# A fitted model's guesses

We ran ML-DFT (r2SCAN) on v_Mg× in Sr3Mg2O5 in Immm, no. 71 (in the magnesium-rich limit) and found that its defect formation energy is 6.9 eV. When BaGaAsF in R3 is calculated with ML-hybrid DFT (HSE06), the predicted band gap is 1.0 eV. When SrSn2As2(0001) [R-3m] on a FeAl3Si2(100) [Pbcn] substrate is calculated with ML-r²SCAN+rVV10 (remark: this method failed a lab check), the work of separation is 1.0 J/m². We ran an ML model of a dielectric-dependent hybrid with spin–orbit coupling on β-AlGa0.75In0.25O3/β-Al1.5In0.25Ga0.25O3, (−201) orientation, at the in-plane lattice constant of β-Ga2O3 (remark: this method failed a lab check) and found that its hole barrier from the first layer into the second is 0.1 eV. We ran ML-G0W0 with spin-orbit coupling on Pr4N2Se3 in C2/c, no. 15 (remark: 4f levels left out) and found that its predicted band gap is 2.5 eV. When amorphous La0.6Te0.4O1.7 is calculated with ML-r²SCAN+rVV10 (remark: a learned potential made the glass), the density is 5.8 g/cm³. We ran ML-hybrid DFT (HSE06) on Ca2MgWO6 in I-42m, no. 121 and found that its electronic permittivity is 3.8. We ran ML-DFT (r2SCAN) on amorphous B41Cr45H7N7 (2.690 g/cm3) (remark: a learned potential made the glass) and found that its static dielectric constant is 15. We ran ML-DFT (r2SCAN) on CsTi2ZrAsTe3 in R3m and found that its shear modulus is 29 GPa. When a Ba10CuB5N12(102) slab in P4/mmm, no. 123 (from the bulk band edges) is calculated with ML-hybrid DFT (HSE06), the ionization energy is 2.3 eV. When Ir8Ta43W49 glass is calculated with ML-DFT (r2SCAN) (remark: a learned potential made the glass), the density is 16.6 g/cm³. We ran ML-r²SCAN on a learned potential's paths on vacancy-mediated O self-diffusion in RbNbOCl4 in C2, no. 5 (ion charge: -2, path: the easiest) and found that its migration barrier is 1.0 eV.